Typical value at room temperature, ML-estimated volume per atom of RbCoF5 (C2/c, no. 15): 15.60 Å³
Typical value at room temperature, ML-estimated volume per atom of K1.8Rb0.2PbO3: 18.67 Å³
Typical value at room temperature, ML-estimated volume per atom of Ag2H6Ge4Se2O7Cl6: 17.58 Å³
Typical value at room temperature, ML-estimated volume per atom of Cs3AgS2: 41.9 Å³
Typical value at room temperature, ML-estimated volume per atom of PtP4H26C6N2O16: 8.91 Å³
Typical value at room temperature, ML-estimated volume per atom of K2Na14Pr3O14: 15.17 Å³
Typical value at room temperature, ML-estimated volume per atom of Mg2MnMoBrO13: 16.00 Å³
Typical value at room temperature, ML-estimated volume per atom of LaH2C6Br3O7 (P2_1/c, no. 14): 17.71 Å³
Typical value at room temperature, ML-estimated volume per atom of Ba5BiH6Cl4O: 23.0 Å³
Typical value at room temperature, ML-estimated volume per atom of Ba5P5W3: 27.0 Å³
Typical value at room temperature, ML-estimated volume per atom of K2AsCl3F2: 23.7 Å³
Typical value at room temperature, ML-estimated volume per atom of SrSb6Os6: 20.3 Å³
Typical value at room temperature, ML-estimated volume per atom of Na4Re2OCl10: 25.2 Å³
Typical value at room temperature, ML-estimated volume per atom of Mn5SnB2O10: 10.86 Å³
Typical value at room temperature, ML-estimated volume per atom of RbBa2F5: 20.5 Å³